{"formula": "Cl6PbSe", "sg": "C2/m", "xc": "ML-HSE06", "estimated bandgap energy [eV]": 3.0}
{"formula": "F6NbPb", "sg": "C2", "xc": "ML-HSE06", "estimated bandgap energy [eV]": 2.4}
{"formula": "CuS2Y", "sg": "P3m1", "xc": "ML-DD-RSH-CAM with spin-orbit coupling", "estimated bandgap energy [eV]": 2.8}
{"formula": "InNb2O12RbSTi", "sg": "Cc", "xc": "ML-HSE06", "estimated bandgap energy [eV]": 4.3}
{"formula": "BiLa3Li4S8", "sg": "R-3m", "xc": "ML-HSE06", "estimated bandgap energy [eV]": 3.0}
{"formula": "AgF2O2V", "sg": "P21", "xc": "ML-HSE06", "estimated bandgap energy [eV]": 2.8}
{"formula": "CdGe2O2Te", "sg": "Cmcm", "xc": "ML-HSE06", "estimated bandgap energy [eV]": 0.8}
{"formula": "DyErHoO6Y", "sg": "Ibca", "xc": "ML-DD-r2SCANH with spin-orbit coupling", "remark": "4f levels left out", "estimated bandgap energy [eV]": 6.8}
{"formula": "CuGaSeTe", "sg": "Cc", "xc": "ML-G₀W₀@HSE06 with spin-orbit coupling", "estimated bandgap energy [eV]": 1.4}
{"formula": "PuRb2Te6U2", "sg": "C2/m", "xc": "ML-HSE06", "estimated bandgap energy [eV]": 0.1}
{"formula": "BaBrCl", "sg": "Pnma", "xc": "ML-HSE06", "estimated bandgap energy [eV]": 5.9}
{"formula": "Mg14CoMnO16", "sg": "P4/mmm", "xc": "ML-HSE06", "estimated bandgap energy [eV]": 3.7}